# Values estimated by a neural network for materials that may not exist (not calculations)

compound & functional & remark & φ$_{Bn}$ [eV] \\
\hline
P-3m1 Ag2F(10-10) on Fd-3m C(100) & ML-r2SCAN+rVV10 with HSE06 band edges & this method failed a lab check & 4.08 \\